ML-r2SCAN+U predicts that NaCeMnWO₆ (space group R3m, rhombohedral) has a shear elastic modulus of 55 GPa.
ML-r2SCAN+rVV10 with HSE06 band edges predicts that the PtTe₂/1L phosphorene contact (remark: this method failed a lab check) has an electron barrier height of 0.53 eV.
ML-r2SCAN predicts that Nb5Ge3Bi (space group Pnma) has an estimated energy band gap of 0.00 eV.
ML-r2SCAN gives crystalline Nb3HfN4 on amorphous ZrO2 (remark: a learned potential made the glass) an unrelaxed interfacial separation energy per unit area of 2.34 J/m².